# Surrogate-model predictions for possibly hypothetical materials (not first-principles results)

## S6O7 (P3m1)
ML-r2SCAN+rVV10 results
enthalpy of formation: -0.8 eV atom⁻¹

## SrP6N12H4 (Cmce)
ML-r2SCAN+rVV10 results
enthalpy of formation: -0.7 eV atom⁻¹